Surrogate-model predictions

When the rutile IrO2(100)/α-SrTa2O6(100) interface is calculated with ML-r2SCAN+rVV10 (remark: this method failed a lab check: work of separation), the work of separation per unit area is 1.93 J m-2.

When Pm-3m YbIn(100) on I41/a CaMoO4(001) is calculated with ML-r2SCAN+rVV10 (remark: this method failed a lab check: work of separation), the work of separation per unit area is 1.63 J m-2.

We ran ML-r2SCAN+rVV10 on P4/mmm CoPt(100) on Fd-3m LuRh2(110) and found that its work of separation per unit area is 4.76 J m-2.

We ran ML-r2SCAN+rVV10 on Fm-3m Th(100) on P63mc CdS(10-10) (remark: this method failed a lab check: work of separation) and found that its work of separation per unit area is 1.58 J m-2.

We ran ML-r2SCAN+rVV10 on the orthorhombic InS(010)/tetragonal Cs2HgO2(101) interface and found that its work of separation per unit area is 0.3 J m-2.

When P63/mmc Ti(0001) on I4/mcm CoSn2(110) is calculated with ML-r2SCAN+rVV10, the work of separation per unit area is 3.35 J m-2.

We ran ML-r2SCAN+rVV10 on the cubic ZrN(100)/AuCu3-type TmIn3(110) interface and found that its work of separation per unit area is 1.54 J m-2.

We ran ML-r2SCAN+rVV10 on R-3c ScBO3(10-11) on P4/mmm K2PtCl4(201) and found that its work of separation per unit area is 0.5 J m-2.

When Pm-3m TiRe(111) on Fm-3m NiSi2(111) is calculated with ML-r2SCAN+rVV10, the work of separation per unit area is 4.57 J m-2.

We ran ML-r2SCAN+rVV10 on Pmmn TaNi3(100) on Pnma SrCaSn(001) (remark: this method failed a lab check: work of separation) and found that its work of separation per unit area is 2.13 J m-2.

We ran ML-r2SCAN+rVV10 on the Ir(001)/PtCoO2(01−12) interface (remark: this method has passed no lab check, and failed one on pairs that react) and found that its interface separation energy is 3.09 J m-2.

We ran ML-r2SCAN+rVV10 on Fm-3m Tl2PtCl6(111) on Fm-3m BaTe(100) and found that its work of separation per unit area is 0.41 J m-2.

When the rhombohedral NiS(02-21)/trigonal Co2AlSi2(11-20) interface is calculated with ML-r2SCAN+rVV10, the work of separation per unit area is 2.07 J m-2.

When Pnma PtGe(001) on I-42d CuInS2(110) is calculated with ML-r2SCAN+rVV10 (remark: this method failed a lab check: work of separation), the work of separation per unit area is 1.53 J m-2.

When the B2 YAg(110)/B2 TbMg(100) interface is calculated with ML-r2SCAN+rVV10, the work of separation per unit area is 2.14 J m-2.

When the cubic ScPt(110)/orthorhombic SrSnO3(001) interface is calculated with ML-r2SCAN+rVV10 (remark: this method failed a lab check: work of separation), the work of separation per unit area is 2.76 J m-2.

When the tetragonal WSi2(110)/L12 VIr3(111) interface is calculated with ML-r2SCAN+rVV10, the work of separation per unit area is 5.24 J m-2.

When the Pb(111)/WO2(111) interface is calculated with ML-r2SCAN+rVV10 (remark: this method has passed no lab check, and failed one on pairs that react), the interface separation energy is 0.76 J m-2.

We ran ML-r2SCAN+rVV10 on the Pt(111)/polar orthorhombic hafnia-type HfO2(110) interface (remark: this method failed a lab check: a work of adhesion's change between two substrates) and found that its interface separation energy is 1.7 J m-2.

We ran ML-r2SCAN+rVV10 on the hexagonal YGa2(11-20)/ZrSi2-type HfGe2(021) interface and found that its work of separation per unit area is 2.13 J m-2.

When the Al(001)/AlPO4(10−12) interface is calculated with ML-r2SCAN+rVV10 (remark: this method failed a lab check: a work of adhesion's change between two substrates), the interface separation energy is 0.71 J m-2.

When the δ-Ni2Si(101)/hexagonal ZrB2(11-20) interface is calculated with ML-r2SCAN+rVV10, the work of separation per unit area is 4.35 J m-2.

When P63/mmc Lu(10-10) on P63/mmc C(0001) is calculated with ML-r2SCAN+rVV10, the work of separation per unit area is 1.12 J m-2.

When the cubic PdCu3(110)/orthorhombic LaYO3(001) interface is calculated with ML-r2SCAN+rVV10 (remark: this method failed a lab check: work of separation), the work of separation per unit area is 1.42 J m-2.

We ran ML-r2SCAN+rVV10 on the Ce(111)/PbF2(110) interface (remark: this method failed a lab check: a work of adhesion's change between two substrates) and found that its interface separation energy is 2.17 J m-2.

We ran ML-r2SCAN+rVV10 on the cubic YMg(110)/hexagonal LaZn5(0001) interface and found that its work of separation per unit area is 2.59 J m-2.

When Fm-3m TiN(100) on P4/mmm PdHg(101) is calculated with ML-r2SCAN+rVV10, the work of separation per unit area is 1.5 J m-2.

When the tetragonal CoPt(100)/perovskite CaSnO3(010) interface is calculated with ML-r2SCAN+rVV10 (remark: this method failed a lab check: work of separation), the work of separation per unit area is 2.06 J m-2.

When the tetragonal PaAs2(001)/tetragonal Cr5B3(112) interface is calculated with ML-r2SCAN+rVV10, the work of separation per unit area is 3.14 J m-2.

When the monoclinic Cu2GeSe3(010)/cubic K2Se(110) interface is calculated with ML-r2SCAN+rVV10, the work of separation per unit area is 0.69 J m-2.

We ran ML-r2SCAN+rVV10 on the AgMg(110)/KBr(110) interface (remark: this method failed a lab check: a work of adhesion's change between two substrates) and found that its interface separation energy is 0.33 J m-2.

When the tetragonal BaZrN2(001)/rhombohedral GeTe(11-20) interface is calculated with ML-r2SCAN+rVV10, the work of separation per unit area is 0.59 J m-2.